Within ML-r²SCAN, silver platinum sulfide (Ag5Pt17S) (Im-3m, No. 229) is found to have a λ at the reflectance dip of 453 nm.
Within ML-r²SCAN, scandium ruthenium palladium silicide (ScRuPdSi) (F-43m, No. 216) is found to have a λ at the reflectance dip of 516 nm.
Within ML-r²SCAN, intermetallic Sr11Y2Ru3Rh3 (P-3m1, No. 164) is found to have a λ at the reflectance dip of 472 nm.
strontium osmium nitride (Sr4OsN4) (P-1, No. 2) was studied in ML-r²SCAN, where its λ at the reflectance dip equals 565 nm.
Nd2ZnHf2 (I4) was studied in ML-r²SCAN, where its λ at the reflectance dip equals 554 nm.
Within ML-r²SCAN, intermetallic Ca2Mn5Al5 (Pmmm, No. 47) is found to have a λ at the reflectance dip of 484 nm.
intermetallic LaAuGa3 (I4mm, No. 107) was studied in ML-r²SCAN, where its λ at the reflectance dip equals 482 nm.
Within ML-r²SCAN, intermetallic MgNiSn4Ir (R-3m, No. 166) is found to have a λ at the reflectance dip of 490 nm.
Sc2Ir2Ca (Immm) was studied in ML-r²SCAN, where its λ at the reflectance dip equals 478 nm.
Within ML-r²SCAN, intermetallic Ca2Zn6Sn3 (P-4, No. 81) is found to have a λ at the reflectance dip of 607 nm.
intermetallic Y3NiPt2Sn3 (P-62m, No. 189) was studied in ML-r²SCAN, where its λ at the reflectance dip equals 477 nm.
P2SSc2Y (Immm, No. 71) was studied in ML-r²SCAN, where its λ at the reflectance dip equals 708 nm.
Within ML-r²SCAN, intermetallic DyIr2In7 (I4/mmm, No. 139) is found to have a λ at the reflectance dip of 501 nm.
barium scandium tantalum oxide (Ba14ScTa11O40) (R-3, No. 148) was studied in ML-r²SCAN, where its λ at the reflectance dip equals 599 nm.
intermetallic YZnIn (P-62m, No. 189) was studied in ML-r²SCAN, where its λ at the reflectance dip equals 513 nm.
Within ML-r²SCAN, strontium palladium silicide (Sr2Pd3Si) (P3m1, No. 156) is found to have a λ at the reflectance dip of 486 nm.